Approximate values: calculated results with some random noise added.

The predicted association energy (Mg_B⁻ + Mg_B⁻ ⇌ (Mg_B-Mg_B)²⁻, positive if bound) for Mg on B's site next to Mg on B's site in h-BN (P63/mmc) (remark: Mg_B–Mg_B can rearrange into a lower defect), using approximate r²SCAN, is 0.2 eV.
The approximate r²SCAN prediction for the association energy (Si_Ga⁺ + Te_P⁺ ⇌ (Si_Ga-Te_P)²⁺, positive if bound) of Si on Ga's site next to Te on P's site in zinc-blende GaP (F-43m) is -0.23 eV.
Estimated association energy (Fermi energy at the conduction band edge, positive if bound) for a Hf–Mg defect pair (Hf_Al–Mg_Al) in corundum (aluminium oxide) (remark: some electrons of Hf_Al(-2) may be the host's own) (approximate HSE): -0.27 eV.
The association energy (La_Hf⁰ + Hᵢ⁺ ⇌ (La_Hf-Hᵢ)⁺, positive if bound) for a La–H defect pair (La_Hf–Hᵢ) in hafnium orthosilicate (HfSiO₄) (I4₁/amd, no. 141), according to approximate PBE0, is about 0.3 eV.
Approximate r²SCAN predicts the association energy (C_O²⁺ + N_O⁻ ⇌ (C_O-N_O)⁺, positive if bound) for C on O's site next to N on O's site in monoclinic ZrO2 (P21/c) (remark: a level of C_O–N_O may be missing) to be 2.4 eV.
The approximate r²SCAN data give the association energy (Mg_B⁺ + Mg_B⁺ ⇌ (Mg_B-Mg_B)²⁺, positive if bound) for Mg on B's site next to Mg on B's site in h-BN (P63/mmc) (remark: Mg_B–Mg_B(+2) can rearrange into a lower defect; the host may rearrange around Mg_B–Mg_B(+2); Mg_B–Mg_B can rearrange into a lower defect) as 1.2 eV.
Checked the approximate r²SCAN association energy (C_N⁰ + Mn_Ga⁺ ⇌ (C_N-Mn_Ga)⁺, positive if bound) for a C–Mn defect pair (C_N–Mn_Ga) in hexagonal gallium(III) nitride and got about 1.97 eV.
Density functional theory with approximate PBE0 puts the association energy (Ca_Al⁻ + Ca_Al⁻ ⇌ (Ca_Al-Ca_Al)²⁻, positive if bound) for Ca on Al's site next to Ca on Al's site in α-Al2O3 (R-3c) at -0.5 eV.
Here the association energy (In_Ga⁰ + v_Ga²⁻ ⇌ (In_Ga-v_Ga)²⁻, positive if bound) for an In–vacancy defect pair (In_Ga–v_Ga) in beta-gallia (C2/m, no. 12) (remark: In_Ga–v_Ga can rearrange into a lower defect; the host may rearrange around v_Ga(-2); v_Ga can rearrange into a lower defect) is given by approximate HSE as about 0.57 eV.
In this work, the association energy (C_Si⁰ + Ge_Si⁰ ⇌ (C_Si-Ge_Si)⁰, positive if bound) for a C–Ge defect pair (C_Si–Ge_Si) in β-silicon nitride at the approximate HSE level is -0.06 eV.
Using approximate r²SCAN, we find that the association energy (Sr_Hf²⁻ + W_Hf²⁺ ⇌ (Sr_Hf-W_Hf)⁰, positive if bound) for Sr on Hf's site next to W on Hf's site in HfZrO4 (Pc, an ordered alloy) is about 0.7 eV.
The short answer is that the approximate r²SCAN association energy (Hᵢ⁺ + Hᵢ⁺ ⇌ (Hᵢ-Hᵢ)²⁺, positive if bound) for a H–H defect pair (Hᵢ–Hᵢ) in tetragonal stannous oxide is 0.3 eV.
